# Output of a DFT surrogate

Task: estimate the ML-r²SCAN result for intermetallic TaY<sub>2</sub> [No. 227] (remark: without LO-TO splitting).
Answer: highest zone-center phonon frequency 169 cm⁻¹

Task: estimate the ML-r²SCAN+rVV10 result for H12Pt4C3N3F [P2] (remark: without LO-TO splitting).
Answer: highest zone-center phonon frequency 3683 cm⁻¹

Task: estimate the ML-HSEsol result for ScBaSiSbSe<sub>6</sub> [No. 7] (remark: without LO-TO splitting).
Answer: highest zone-center phonon frequency 469 cm⁻¹

Q: What does ML-r²SCAN+rVV10 give for Ti<sub>2</sub>Ge<sub>11</sub>W<sub>2</sub>Se<sub>8</sub>S<sub>14</sub> [No. 5] (remark: without LO-TO splitting)?
A: The highest zone-center phonon frequency is 417 cm⁻¹.

Q: What does ML-r²SCAN give for CNAS (NbAl<sub>3</sub>Ca<sub>3</sub>Si<sub>2</sub>O<sub>14</sub>) (remark: without LO-TO splitting)?
A: The highest zone-center phonon frequency is 1014 cm⁻¹.

Q: What does ML-r²SCAN give for V<sub>3</sub>SrBa<sub>2</sub>O<sub>9</sub>F<sub>3</sub> [No. 11] (remark: without LO-TO splitting)?
A: The highest zone-center phonon frequency is 990 cm⁻¹.

Task: estimate the ML-r²SCAN result for ScGaO3 [R32] (remark: without LO-TO splitting).
Answer: highest zone-center phonon frequency 672 cm⁻¹

Q: What does ML-r²SCAN+rVV10 give for Na<sub>2</sub>MgSnS<sub>4</sub> (sodium magnesium tin sulfide) [No. 166] (remark: without LO-TO splitting)?
A: The highest zone-center phonon frequency is 341 cm⁻¹.

Q: What does ML-r²SCAN give for nickel(II) telluride [No. 194] (remark: without LO-TO splitting)?
A: The highest zone-center phonon frequency is 192 cm⁻¹.

Q: What does ML-r²SCAN give for Cs2Zn4W3O11 [P21/c] (remark: without LO-TO splitting)?
A: The highest zone-center phonon frequency is 893 cm⁻¹.

Q: What does ML-r²SCAN give for Ru<sub>14</sub>CoGa<sub>8</sub>Sc<sub>7</sub>Hf<sub>4</sub> [No. 15] (remark: without LO-TO splitting)?
A: The highest zone-center phonon frequency is 290 cm⁻¹.

Q: What does ML-r²SCAN+rVV10 give for Si2Sn6GeS18 [Cc] (remark: without LO-TO splitting)?
A: The highest zone-center phonon frequency is 552 cm⁻¹.

Q: What does ML-r²SCAN give for Tl<sub>2</sub>BaTe<sub>2</sub> (thallium barium telluride) [No. 166] (remark: without LO-TO splitting)?
A: The highest zone-center phonon frequency is 109 cm⁻¹.

Task: estimate the ML-r²SCAN+U result for Zn<sub>5</sub>Co<sub>19</sub>O<sub>32</sub> (zinc cobalt oxide) [No. 160] (remark: without LO-TO splitting).
Answer: highest zone-center phonon frequency 714 cm⁻¹

Q: What does ML-r²SCAN give for K3La(PO4)2 [P21/m] (remark: without LO-TO splitting)?
A: The highest zone-center phonon frequency is 1104 cm⁻¹.

Q: What does ML-PBEsol+U give for CdGeMoO<sub>6</sub> [No. 84] (remark: without LO-TO splitting)?
A: The highest zone-center phonon frequency is 855 cm⁻¹.

Q: What does ML-r²SCAN give for Pb2TiO(SO3)2ClF [P21] (remark: without LO-TO splitting)?
A: The highest zone-center phonon frequency is 1167 cm⁻¹.

Q: What does ML-r²SCAN give for Ti<sub>2</sub>MgGeO<sub>6</sub> [No. 146] (remark: without LO-TO splitting)?
A: The highest zone-center phonon frequency is 722 cm⁻¹.

Q: What does ML-r²SCAN+U give for TaCoBiNaO<sub>6</sub> [No. 146] (remark: without LO-TO splitting)?
A: The highest zone-center phonon frequency is 827 cm⁻¹.

Q: What does ML-r²SCAN give for Ni<sub>2</sub>O<sub>5</sub>S [No. 12] (remark: without LO-TO splitting)?
A: The highest zone-center phonon frequency is 1230 cm⁻¹.

Q: What does ML-r²SCAN+rVV10 give for ordered MgAgTe<sub>1.5</sub>S<sub>1.5</sub> [No. 115] (remark: without LO-TO splitting)?
A: The highest zone-center phonon frequency is 329 cm⁻¹.

Task: estimate the ML-r²SCAN+U result for MgMnO2 [Pnna] (remark: without LO-TO splitting).
Answer: highest zone-center phonon frequency 547 cm⁻¹

Q: What does ML-r²SCAN give for YCN<sub>2</sub>F [No. 11] (remark: without LO-TO splitting)?
A: The highest zone-center phonon frequency is 2129 cm⁻¹.

Q: What does ML-r²SCAN give for Na<sub>3</sub>Ca<sub>2</sub>NpS<sub>6</sub> (sodium calcium neptunium sulfide) [No. 12] (remark: without LO-TO splitting)?
A: The highest zone-center phonon frequency is 308 cm⁻¹.

Task: estimate the ML-r²SCAN result for Bi<sub>6</sub>Cu<sub>3</sub>Al<sub>3</sub>La<sub>2</sub>CaS<sub>19</sub> [No. 36] (remark: without LO-TO splitting).
Answer: highest zone-center phonon frequency 472 cm⁻¹

Q: What does ML-r²SCAN give for CoBO<sub>3</sub> [No. 182] (remark: without LO-TO splitting)?
A: The highest zone-center phonon frequency is 1259 cm⁻¹.

Q: What does ML-HSE give for HfOTe [No. 129] (remark: without LO-TO splitting)?
A: The highest zone-center phonon frequency is 582 cm⁻¹.

Q: What does ML-r²SCAN+rVV10 give for ZnCd<sub>4</sub>Ge<sub>2</sub>Te<sub>7</sub> [No. 5] (remark: without LO-TO splitting)?
A: The highest zone-center phonon frequency is 187 cm⁻¹.

Q: What does ML-r²SCAN+rVV10 give for Fr3Rb2Mn3Fe2As5 [P-1] (remark: without LO-TO splitting)?
A: The highest zone-center phonon frequency is 272 cm⁻¹.

Q: What does ML-r²SCAN give for AlRhZrO<sub>5</sub> (aluminum rhodium zirconium oxide) [No. 5] (remark: without LO-TO splitting)?
A: The highest zone-center phonon frequency is 769 cm⁻¹.

Q: What does ML-r²SCAN+rVV10 give for BaBi<sub>2</sub>S<sub>4</sub> (barium bismuth sulfide) [No. 166] (remark: without LO-TO splitting)?
A: The highest zone-center phonon frequency is 274 cm⁻¹.

Task: estimate the ML-r²SCAN+rVV10 result for Ba<sub>2</sub>YAlS<sub>5</sub> (barium yttrium aluminum sulfide) [No. 36] (remark: without LO-TO splitting).
Answer: highest zone-center phonon frequency 494 cm⁻¹